Estimated by a model fitted to DFT

Calculations on Hf occupying one Si site directly beside one Ag atom in place of a host Si atom in α-quartz SiO2 with surrogate HSE06 yield a binding energy (positive if they attract) (Fermi level at mid-gap) of 0.42 eV.